Estimated by a model fitted to DFT

hexagonal TiB$_2$(10$\bar{1}$2)/C15 MgCu$_2$(100) interface
functional: ML-r2SCAN+rVV10
work of interfacial separation: 3.2 J m⁻²

P6/mmm SrPd5(11-21) on Im-3m Na(110)
functional: ML-r2SCAN+rVV10
work of interfacial separation: 1.56 J m⁻²

hexagonal Zr(0001)/rhombohedral NaYS$_2$(0001) interface
functional: ML-r2SCAN+rVV10
remark: this method failed a lab check: work of separation
work of interfacial separation: 0.67 J m⁻²

Fm-3m Cu(110) on P4mm BaTiO3(110)
functional: ML-r2SCAN+rVV10
remark: this method failed a lab check: work of separation
work of interfacial separation: 1.08 J m⁻²

KTaO$_3$(110) with a Ni(001) overlayer
functional: ML-r2SCAN+rVV10
remark: this method failed a lab check: a work of adhesion's change between two substrates
work of separation (WoS): 1.31 J m⁻²

CrB-type TaB(010)/orthorhombic TiSi(210) interface
functional: ML-r2SCAN+rVV10
work of interfacial separation: 4.15 J m⁻²

tetragonal Cs$_2$HgO$_2$(001)/rock-salt NiO(100) interface
functional: ML-r2SCAN+rVV10
work of interfacial separation: 0.4 J m⁻²

monoclinic Nb$_2$O$_5$(100)/monoclinic Te$_2$O$_5$(001) interface
functional: ML-r2SCAN+rVV10
work of interfacial separation: 1.18 J m⁻²

hexagonal Re(10$\bar{1}$1)/tetragonal NbAs(101) interface
functional: ML-r2SCAN+rVV10
work of interfacial separation: 4.29 J m⁻²

η′-Cu$_6$Sn$_5$(110)/fcc Rh(111) interface
functional: ML-r2SCAN+rVV10
work of interfacial separation: 3.26 J m⁻²

orthorhombic AuSn$_4$(110)/cubic HfRu(110) interface
functional: ML-r2SCAN+rVV10
work of interfacial separation: 2.59 J m⁻²

Cmcm ScGe2(010) on P4/nmm BaHCl(001)
functional: ML-r2SCAN+rVV10
remark: this method failed a lab check: work of separation
work of interfacial separation: 0.43 J m⁻²